* O7Sc8 (space group Pmmm): ML-r²SCAN formation energy -2.94 eV per atom
* Ag(111) on a Ca-terminated CaZrO3(010) (orthorhombic perovskite type) substrate: ML-r2SCAN+rVV10 (remark: this method failed a lab check) work of separation 0.78 J/m²
* KNb2Te4 (space group R-3m): ML-r2SCAN+rVV10 estimated band gap 0.00 eV
* crystalline Pd3Al/amorphous HfSiO4 stack, interfacial oxygen 7 nm⁻²: ML-r²SCAN (remark: a learned potential made the glass) unrelaxed work of separation 2.37 J/m²
* amorphous Te-Si-Ge (14 at.% Si and 6 at.% Ge, balance Te): ML-r2SCAN+D3 (remark: a learned potential made the glass) formation energy 0.07 eV/atom
* Gd3Pb5 (space group P-6): ML-r²SCAN formation energy -0.53 eV per atom
* amorphous tin indium aluminum oxide (Sn0.69In0.16Al0.15O1.845): ML-r2SCAN+rVV10 (remark: a learned potential made the glass) density 6.28 g/cm³
* Sr6Er2Cu4SiBi2O18 (space group P-1): ML-r²SCAN hole mass 2.18 m_e
* Co6Ge6Zr (space group P6/mmm): ML-r²SCAN phonon-limited resistivity at 300 K 30.3 μΩ cm
* Ba7Bi4O2Sr (space group I4/mmm), barium diffusion via vacancies, ion charge: 2, path: the easiest: ML-r2SCAN+rVV10 on a learned potential's paths migration barrier 0.78 eV
* AlSb/In0.9375Ga0.0625As0.8125P0.1875 heterojunction, coherently strained to (110)-oriented GaSb: ML-HSE06 + SOC (remark: this method failed a lab check) hole barrier from the first layer into the second 0.26 eV
* amorphous SiO2/HfO2 with an oxide layer of 50% Ac and 50% Tm: ML-r²SCAN (remark: a learned potential made the glass; this method failed a lab check; the HfO2 is largely crystalline) threshold shift -0.433 V